Estimates from a network trained on simulations for materials that may not exist (not calculations).

We ran ML-r2SCAN, quasi-harmonic to first order on orthorhombic Fe3Co3PPd [Imm2] and found that its direction-averaged linear expansion coefficient αL(300 K) computed with the r2SCAN functional is 11 ppm/°C. When the (10-10) surface of hexagonal LaCuO2 [P6_3/mmc] is calculated with an ML model of the study of adsorption in HSE06+D4 (starting from r2SCAN's structures), the HSE06-D4 adsorption energy of OH is 0.7 eV. When the (Cr_Sb + Sb_Cr) defect complex in hexagonal CrSb (chromium monoantimonide) [P6_3/mmc] (charge: 0) is calculated with ML-r²SCAN, the site-exchange energy for two neighboring atoms is 4.5 eV. We ran ML-HSE06 on La on Sr's site in Sr2CaBN3 [P4/mmm] (remark: further charges may be stable) and found that its (0/+) level relative to the valence band maximum is 1.7 eV. When a-SiAlYON (27.6 at.% Si, 7.8 at.% Al, 1.9 at.% Y, 48.2 at.% O and 14.4 at.% N) is calculated with ML-r²SCAN (remark: a learned potential made the glass), the energy of formation (E_form) is -2.5 eV/atom. When TbDyTe2 [R-3m] is calculated with ML-r²SCAN, the heat of formation is -1.5 eV/atom. We ran ML-r2SCAN+rVV10 on a-Y-La-O (cation ratio Y:La = 77:23) (remark: a learned potential made the glass) and found that its modulus of elasticity is 100 GPa. We ran ML-r2SCAN+rVV10 on the (010) surface of monoclinic CeS4 [C2/c] (from the bulk band edges) and found that its valence band maximum below the vacuum level is 5.4 eV. We ran ML-r2SCAN+rVV10 with HSE06 band edges on PtTe/1L HfSe2 (remark: this method failed a lab check) and found that its n-type Schottky barrier height is 0.3 eV. When C11H15Cl5O3S [P21] is calculated with ML-HSE06, the predicted band gap is 5.3 eV. When the interface between Nb3Sb and Si (001) is calculated with ML-r2SCAN with HSE06 band edges (remark: this method failed a lab check), the n-type Schottky barrier height is 0.4 eV. When Ti2CCl2/1L WSSe (S side down) is calculated with ML-r2SCAN+rVV10 with HSE06 band edges (remark: this method failed a lab check), the n-type Schottky barrier height is 0.7 eV.